# Approximate values from a learned model for real and hypothetical materials (not simulated directly)

At the ML-r²SCAN level, a (20-1) slab of SrSnFe₂O₆ [C2/m] shows an ionization potential of 5.3 eV. According to ML-r²SCAN, the (100) surface of Na2WO4 [Fd-3m] has an ionization potential of 6.7 eV. According to ML-r²SCAN+rVV10, a (001) slab of K₂Cd₃O₆ [C2] has an ionization potential of 2.6 eV. At the ML-r²SCAN level, a (001) slab of Rb₂MgH₄ [Pnma] shows an ionization potential of 4.4 eV. According to ML-r²SCAN, a (0001) slab of Ra₃Cr₂WO₉ [P6₃/mmc] has an ionization potential of 3.0 eV. At the ML-GGA-PBEsol level, a (100) slab of CaY₂O₄ [Fd-3m] shows an ionization potential of 4.7 eV. At the ML-r²SCAN level, the (001) surface of AgHg2AlSCl3 [P-1] shows an ionization potential of 6.2 eV. At the ML-r²SCAN+rVV10 level, a (0001) slab of TlScSe₂ [R-3m] shows an ionization potential of 3.9 eV. At the ML-r²SCAN+rVV10 level, a (0001) slab of antimony trisulfide [P-3c1] shows an ionization potential of 5.8 eV. According to ML-r²SCAN, a (0001) slab of Sc₆BMo₃N₁₁ [P6₃/mcm] has an ionization potential of 4.6 eV. According to ML-r²SCAN+rVV10, a (113) slab of ordered CsLi₂Sb₀.₅As₀.₅ [Pmm2] has an ionization potential of 2.7 eV. According to ML-r²SCAN+rVV10, a (0001) slab of RbInThCl₆ [P-31c] has an ionization potential of 6.0 eV. According to ML-r²SCAN+rVV10, a (221) slab of PbAc₂Sc₂S₇ [Cmc2₁] has an ionization potential of 5.4 eV. At the ML-r²SCAN+rVV10 level, a (01-12) slab of LuAgTe₂ [P3m1] shows an ionization potential of 5.4 eV. According to ML-r²SCAN, the (210) surface of Li6W2Te3Se4 [C2] has an ionization potential of 4.7 eV. According to ML-r²SCAN, a (0001) slab of aluminum metaborate [P6₃/mmc] has an ionization potential of 7.5 eV.